Predictions of a model fitted to DFT (not first-principles results).

## non-crystalline In0.5Zn0.26Ga0.24O1.37
ML-r²SCAN+rVV10 results
remark: a learned potential made the glass
E_form: -1.78 eV atom⁻¹

## NaCuThS3 [Cmcm]
ML-r2SCAN meta-GGA results
hole effective mass mh*: 2.13 m0

## Sr3HfF8 [Pm-3m]
ML-HSE06 hybrid DFT results
predicted bandgap energy: 0.93 eV

## CaMg8Zn2CuPt4 [R-3]
ML-HSE06 hybrid DFT results
predicted bandgap energy: 0.00 eV

## CsBr2F11 [I4/mcm]
ML-HSE06 hybrid DFT results
predicted bandgap energy: 5.15 eV

## LiY2SbO6 [R3], neutral Va_O defect, O-rich
ML-r2SCAN meta-GGA results
formation energy: 4.21 eV

## SrIn2Sb2O7 [R32]
ML-r2SCAN meta-GGA results
effective mass of electrons: 0.93 m0

## Ag [R-3m], dilute Mg solute
ML-r²SCAN+rVV10 results
solution energy E_sol (elemental solute reference): -0.46 eV

## Cs7U4AgCl20F4 [I4/m]
ML-HSE06 hybrid DFT results
predicted bandgap energy: 3.06 eV

## amorphous Ge10Te11P79
ML-r2SCAN meta-GGA results
remark: a learned potential made the glass
static relative permittivity εr: 13.5

## NbVCrMn [F-43m]
ML-HSE06 hybrid DFT results
predicted bandgap energy: 0.00 eV

## KIO4 [I41/a]
ML-HSE06 hybrid DFT results
static εr: 5.96